# Output of a DFT surrogate for known or invented materials

* InP(110) with a VPd2 overlayer: ML-r2SCAN meta-GGA interfacial energy σ 0.00 J m⁻²
* film of Y2C(0001) (R-3m) on TmOI(001) (P4/nmm): ML-r2SCAN+rVV10 with HSE06 band edges (remark: this method failed a lab check; 4f levels left out) n-type barrier height 0.56 eV